Nb in Im-3m, dilute V solute / ML-r²SCAN / solution energy E_sol (elemental solute reference): 0.25 eV
Zn5O4F2 in No. 8 / ML-HSE06 / high-frequency dielectric constant: 3.20
Y2Sc4Si6O21 in C2/m / ML-HSE06 / estimated bandgap: 6.50 eV
AgBi gate on amorphous HfO2 / ML-r²SCAN (remark: a learned potential made the glass; this method failed a lab check) / effective metal work function: 4.26 eV
a-Hf51Al13Se36 (at.%) / ML-r2SCAN+rVV10 (remark: a learned potential made the glass) / formation energy E_f: -0.89 eV atom⁻¹
Na2Sr2MoO6 (sodium strontium molybdenum oxide) in No. 12 / ML-r²SCAN / incompressibility: 69 GPa
RaB2O4 in No. 74 / ML-r²SCAN / mh*: 2.71 m0
Fm-3m GeTe(111) on Fm-3m HgF2(111) / ML-r2SCAN+rVV10 with HSE06 band edges / valence band offset Ev(GeTe) − Ev(HgF2): 2.80 eV
a-Ta2O5–GeO2–BaO (49.3 mol% Ta2O5, 29.9 mol% GeO2, 20.9 mol% BaO) / ML-r2SCAN+rVV10 (remark: a learned potential made the glass) / density (d): 6.72 g/cm^3
LaYO4 in No. 8, (201)-oriented surface, from the bulk band edges / ML-r²SCAN / VBM depth below vacuum: 5.56 eV
crystalline OsC on amorphous ZrO2 / ML-r²SCAN (remark: a learned potential made the glass) / W_sep (unrelaxed): 1.83 J/m²
ScN (scandium mononitride) in No. 225, (110)-oriented surface, from the bulk band edges / ML-r²SCAN / VBM depth below vacuum: 3.63 eV
Y3CuO5 (yttrium copper oxide) in No. 12, (10-1)-oriented surface / ML-r²SCAN / VBM depth below vacuum: 4.71 eV
intermetallic Zr2Ir3Al2 in No. 160, (11-20)-oriented surface / ML-r²SCAN / work function Φ: 4.18 eV
Zn3GaAlSe6 (zinc gallium aluminum selenide) in No. 146, Al-on-Ga antisite defect (Al_Ga) / ML-r2SCAN with HSE06 band edges (remark: further charges may be stable) / (+1/0) donor level above the valence band: 0.02 eV
interface of CaTiO3 with BaSnO3 (substrate: PrScO3(001)) / an ML model of a dielectric-dependent hybrid+SOC (remark: this method failed a lab check) / conduction band offset Ec(BaSnO3) − Ec(CaTiO3): -0.81 eV